Estimates, from a fitted model

# ML-estimated refractive index; ML-estimated Debye temperature [kelvin]
Cu4NaSbO7: 2.2 399
Ba6Nb3Fe3Si2O22: 2.0 399
CoPH4Cl3: 1.8 257
Fe2Sr3Ge3O12: 1.9 480
GaMnKF6: 1.4 358
ZrSiSO3: 2.1 567
Mn2PO3Cl0.5I0.5: 1.9 322
Al2Ba3Ge3O12: 1.7 416
Cr2EuP3O15: 1.9 380
Mg2Ni2BrF7: 1.5 438
La2O6SrTi (space group P21/c): 2.2 419
BaZnGe2O6: 1.8 373
Ca0.9Mg0.1SO4: 1.6 450
N2H8BeBr4: 1.7 216
LuBr3: 1.9 136
monoclinic Ti2K5F13 (space group C2/m, #12): 1.4 308
PbPtZnBrF7: 1.8 206
RbGaGeO4: 1.6 321
rhombohedral DySCl (space group R-3m, #166): 2.1 218
cubic LiSrF3 (space group Pm-3m, #221): 1.5 475
Sr2K2Se3O12: 1.6 294
cubic CrBaF3 (space group Pm-3m, #221): 1.7 329
Zn0.39Cd0.61SiAs2: 3.3 301
AuMgNa2Br7: 1.9 133
GdTeF: 2.9 244
hexagonal MnH4NCl3 (space group P63/mmc, #194): 1.7 269
K2CdH12Se2O14: 1.5 285
V2AlNa3O8: 1.8 495
NaZn4SbO7: 1.9 433
N2H8TeBr6: 2.0 165
InBa3Sb3: 3.4 173
Tl2MnH12S2O14: 1.6 263